ML-r²SCAN gives Au1 Cu9 La15 Sn28 in P6₃/mcm, #193 a largest spin moment within a sphere of 0.24 μB.